Approximate values from a learned model for real and hypothetical materials (not first-principles results).

Crystal  Symmetry  System  Functional  Remark  Valence band maximum below the vacuum level [eV]
Al2Ca3As4(20-1) surface  C2/m, #12  -  ML-r²SCAN+D4  -  3.66
Mn3Tl2F8(100) surface  C2/m, #12  -  ML-r²SCAN+U  -  4.82
K5Te3(01-12) surface  R3, #146  -  ML-r2SCAN  -  3.07
Pb3GeS4(100) surface  Pmn2_1, #31  -  ML-r²SCAN+rVV10  -  4.78
Ga2PbI6(101) surface  P4_2/m, #84  -  ML-r²SCAN+rVV10  -  6.41
Ag3Ta2Li3O8(110) surface  I-43m, #217  -  ML-r²SCAN+rVV10  -  5.62
DyAcO2I2(012) surface  Pmma, #51  -  ML-r²SCAN+rVV10  4f levels left out  5.86
AgK2SbO4(100) surface  P4/mmm, #123  -  ML-r2SCAN  -  3.76
AlCe3S6(310) surface  Cmc2_1, #36  -  ML-r²SCAN+rVV10  -  4.03
holmium oxysulfide(10-10) surface  P6_3/mmc, #194  -  ML-r2SCAN  4f levels left out  5.83
VCs4Se4(001) surface  I4_1/acd, #142  -  ML-r²SCAN+rVV10  -  2.28
RaCN2(110) surface  I4/mcm, #140  -  ML-r²SCAN+rVV10  -  3.50
tungstic oxide(10-10) surface  P6_3cm, #185  -  ML-r2SCAN  -  8.37
Lu2SeS2(10-14) surface  R-3m, #166  -  ML-r2SCAN  -  5.74
PuLa2Rb3S6(001) surface  P-31m, #162  -  ML-r²SCAN+rVV10  -  1.63
CaSiP2(101) surface  P4_12_12, #92  -  ML-r2SCAN  -  4.57
aluminium oxyfluoride(102) surface  Pmmn, #59  -  ML-r2SCAN  -  8.37
HfZn2GeO6(121) surface  Pbca, #61  -  ML-r²SCAN+U  -  6.87
LiNiVO4  P2/c  (100) surface  ML-r²SCAN+U  -  6.68
Ca2TeO4  P4122  (001) surface  ML-r2SCAN  -  4.52
Zr3TeO8(101) surface  P-1, #2  -  ML-r2SCAN  -  6.15
Fe2Ra3O6(001) surface  I4/mmm, #139  -  ML-r2SCAN  -  3.09
RbScO2  P63/mmc  (0001) surface  ML-r2SCAN  -  1.64
Y3Co2LiO8(11-20) surface  R3m, #160  -  ML-r²SCAN+U  -  4.67
ScKTe2(0001) surface  R-3m, #166  -  ML-r²SCAN+rVV10  -  1.68
radium sulfide(331) surface  Fm-3m, #225  -  ML-r2SCAN  -  4.05
Ba3Sb2P4  Cc  (100) surface  ML-r²SCAN+rVV10  -  3.60
barium monoxide(110) surface  Pm-3m, #221  -  ML-r2SCAN  -  2.96
Ca6LiCsSi2As2(001) surface  P2/m, #10  -  ML-r2SCAN  -  1.56
Sr2Ba2Te2SeS(112) surface  P-1, #2  -  ML-r²SCAN+rVV10  -  4.56
Be3Ra6Si11P18(001) surface  P-1, #2  -  ML-r²SCAN+rVV10  -  4.06
Cd4I3Br(102) surface  I-42m, #121  -  ML-r2SCAN  -  5.58